Surrogate-model predictions

1. Ti3O (10-10) [P-31c] grown on Ga2O3 (10-11) [R-3c]: ML-r²SCAN+rVV10 (remark: this method failed a lab check: work of separation) W_sep 3.47 J m⁻²
2. P63/mmc Os(10-11) on Pnma HfSi(210): ML-r²SCAN+rVV10 W_sep 5.26 J m⁻²
3. CuGaTe2 (110) [I-42d] grown on Sr2NBr (10-14) [R-3m]: ML-r²SCAN+rVV10 W_sep 0.68 J m⁻²
4. ZnFe2O4 (111) [Fd-3m] grown on Ca2SnO4 (010) [Pbam]: ML-r²SCAN+rVV10 W_sep 1.95 J m⁻²
5. SrNbO3 (100) [Pnma] grown on Nb3Se4 (10-10) [P63/m]: ML-r²SCAN+rVV10 W_sep 1.31 J m⁻²
6. NbP (001) [I41md] grown on ZnIn2Te4 (100) [I-4]: ML-r²SCAN+rVV10 (remark: this method failed a lab check: work of separation) W_sep 1.79 J m⁻²
7. ScNi2 (111) [Fd-3m] grown on NbAs (001) [I41md]: ML-r²SCAN+rVV10 W_sep 4.37 J m⁻²
8. R-3c Ni3C(10-14) on P63/mmc Be(0001): ML-r²SCAN+rVV10 W_sep 4.23 J m⁻²
9. Bi3Se4 (0001) [R-3m] grown on VNi3 (101) [I4/mmm]: ML-r²SCAN+rVV10 W_sep 2.91 J m⁻²
10. YCu5 (10-10) [P6/mmm] grown on BaNb4O6 (001) [P4/mmm]: ML-r²SCAN+rVV10 W_sep 2.12 J m⁻²
11. Cu2CdGeSe4 (001) [I-42m] grown on SnF4 (001) [I4/mmm]: ML-r²SCAN+rVV10 W_sep 0.32 J m⁻²
12. Pm-3m FeNi3(100) on Pm-3n V3Sb(111): ML-r²SCAN+rVV10 W_sep 4.56 J m⁻²
13. Ca3PN (100) [Pm-3m] grown on Mg2Si (110) [Fm-3m]: ML-r²SCAN+rVV10 W_sep 1.22 J m⁻²
14. Nb (100) [Im-3m] grown on CuAlSe2 (110) [I-42d]: ML-r²SCAN+rVV10 (remark: this method failed a lab check: work of separation) W_sep 2.67 J m⁻²
15. P63/mmc Ta2GaC(0001) on P-1 Nb2Se9(001): ML-r²SCAN+rVV10 (remark: this method failed a lab check: work of separation) W_sep 3.13 J m⁻²
16. P-6m2 LiPd(0001) on Pmmn Ag3Sn(100): ML-r²SCAN+rVV10 W_sep 2.17 J m⁻²
17. CuAl2 (110) [I4/mcm] grown on FePt (001) [P4/mmm]: ML-r²SCAN+rVV10 W_sep 4.72 J m⁻²
18. GeO2 (100) [P42/mnm] grown on CuInSe2 (101) [I-42d]: ML-r²SCAN+rVV10 W_sep 0.27 J m⁻²
19. Al (111) on YAlO3 (100): ML-r²SCAN+rVV10 (remark: this method failed a lab check: a work of adhesion's change between two substrates) W_sep 1.15 J m⁻²
20. YZn (100) [Pm-3m] grown on LiPb (10-11) [R-3m]: ML-r²SCAN+rVV10 W_sep 2.48 J m⁻²
21. Co2MnSi (211) [Fm-3m] grown on Si (111) [Fd-3m]: ML-r²SCAN+rVV10 (remark: this method failed a lab check: work of separation) W_sep 3.23 J m⁻²
22. Ta2Se3 (10-1) [P21/m] grown on Pd7Se2 (100) [P21/c]: ML-r²SCAN+rVV10 W_sep 1.11 J m⁻²
23. PrPt2 (110) [Fd-3m] grown on TaB (001) [Cmcm]: ML-r²SCAN+rVV10 W_sep 3.81 J m⁻²
24. Ru (0001) on NaTaO3 (120): ML-r²SCAN+rVV10 (remark: this method failed a lab check: a work of adhesion's change between two substrates) W_sep 1.16 J m⁻²